Machine-learning estimates, not calculations

Crystal; Theory; Remark; Result
tetragonal Nb3Si(100)/hexagonal Ti(0001) junction; ML-estimated r²SCAN+rVV10; -; ideal work of separation (W_sep) 4.37 J/m²
tetragonal MnPd(110)/orthorhombic BaZnF4(110) junction; ML-estimated r²SCAN+rVV10; this method failed a lab check: work of separation; ideal work of separation (W_sep) 0.95 J/m²
Ibam Ba2ZnBi2(011) on R-3m GaGeTe(0001); ML-estimated r²SCAN+rVV10; -; ideal work of separation (W_sep) 0.35 J/m²
Fm-3m Na2O(111) on P21/m PbTi3O7(001); ML-estimated r²SCAN+rVV10; -; ideal work of separation (W_sep) 2.03 J/m²
rock-salt ErAs(100)/orthorhombic LaOS(201) junction; ML-estimated r²SCAN+rVV10; this method failed a lab check: work of separation; ideal work of separation (W_sep) 1.13 J/m²
α-Ti3AlC2(0001)/1T-PdTe2(0001) junction; ML-estimated r²SCAN+rVV10; -; ideal work of separation (W_sep) 3.07 J/m²
Li(110) bonded to rutile-type OsO2(110); ML-estimated r²SCAN+rVV10; this method has passed no lab check, and failed one on pairs that react; separation work 2.75 J/m²
hexagonal BaAg5(10-10)/monoclinic Ga2O3(100) junction; ML-estimated r²SCAN+rVV10; this method failed a lab check: work of separation; ideal work of separation (W_sep) 1.22 J/m²
tetragonal AlInP2(001) [zincblende (100)]/tetragonal AlInAs2(001) [zincblende (100)] junction; ML-estimated r²SCAN+rVV10; -; ideal work of separation (W_sep) 1.23 J/m²
orthorhombic Ni3B(011)/cubic K2Pt(110) junction; ML-estimated r²SCAN+rVV10; this method failed a lab check: work of separation; ideal work of separation (W_sep) 1.96 J/m²
W(110) bonded to Ti-terminated 211 MAX-type Ti2GaC(0001); ML-estimated r²SCAN+rVV10; this method has passed no lab check, and failed one on pairs that react; separation work 5.72 J/m²
bcc Mo(110)/hexagonal WN(10-12) junction; ML-estimated r²SCAN+rVV10; -; ideal work of separation (W_sep) 5.2 J/m²
I41/amd YPO4(100) on I41/a HfGeO4(112); ML-estimated r²SCAN+rVV10; -; ideal work of separation (W_sep) 2.04 J/m²
P63/mmc Ta2GaC(0001) on R-3m Sr3P2O8(0001); ML-estimated r²SCAN+rVV10; this method failed a lab check: work of separation; ideal work of separation (W_sep) 0.48 J/m²
hexagonal PdTe(0001)/cubic Ir(100) junction; ML-estimated r²SCAN+rVV10; -; ideal work of separation (W_sep) 3.45 J/m²
Hf(0001) bonded to zircon-type ScPO4(100); ML-estimated r²SCAN+rVV10; this method failed a lab check: a work of adhesion's change between two substrates; separation work 1.32 J/m²